Estimates, from a fitted model

# ML-estimated fundamental gap [electron-volts]; ML-estimated θ_D [K]; ML-estimated melting point [K]; ML-estimated formation energy [eV/atom]
YAlMo2O9 | 3.62, 377, 1379, -2.7
K4Ce3SbS9 | 2.24, 240, 1336, -1.8
Cu3PSSe3 | 1.59, 276, 995, -0.24
Si6Te7 | 1.37, 187, 850, -0.13
Ce2Sb2Se7 | 0.91, 199, 1268, -1.2
Al0.64Ga0.36As | 2.17, 366, 1590, -0.53
In0.03Ga0.97As (F-43m) | 1.36, 338, 1397, -0.40
BaRb8Bi4Cu2Cl26 | 2.12, 155, 750, -1.6
Sb2Te2.37O0.63 | 0.45, 168, 789, -0.34
Hg3AsS2.8O1.2Cl | 2.47, 159, 794, -0.49
K0.95Rb0.05I | 5.95, 128, 909, -1.7
PdSe0.8Te0.2O3 | 2.37, 220, 866, -0.8
As0.51P0.49 | 0.22, 258, 917, -0.04
La3Al5O12 | 5.74, 576, 2071, -3.6
Cs2KScI6 | 2.99, 113, 923, -1.7
Sr3Tm2BiAs3O15 | 3.66, 359, 1641, -2.6